Output of a DFT surrogate for real and hypothetical materials

Task: estimate the ML-r2SCAN result for B solute in Al at 850 K.
Answer: free energy change per solute atom on segregation from the bulk to grain boundaries -0.76 eV

Task: estimate the ML-r2SCAN result for Mg in hcp Co at 400 K.
Answer: free energy change per solute atom on segregation from the bulk to grain boundaries -0.49 eV

Q: What does ML-r2SCAN give for Sb in Ni at 900 K?
A: The free energy change per solute atom on segregation from the bulk to grain boundaries is -0.72 eV.

Q: What does ML-r2SCAN give for Hg in Al at 700 K?
A: The free energy change per solute atom on segregation from the bulk to grain boundaries is -0.42 eV.

Task: estimate the ML-r2SCAN result for H solute in Ru at 650 K.
Answer: free energy change per solute atom on segregation from the bulk to grain boundaries -0.50 eV

Task: estimate the ML-r2SCAN result for Br in Cu at 500 K.
Answer: free energy change per solute atom on segregation from the bulk to grain boundaries -1.15 eV

Task: estimate the ML-r2SCAN result for W solute in Ta at 400 K.
Answer: free energy change per solute atom on segregation from the bulk to grain boundaries -0.17 eV

Task: estimate the ML-r2SCAN result for F solute in Mo at 550 K.
Answer: free energy change per solute atom on segregation from the bulk to grain boundaries -2.70 eV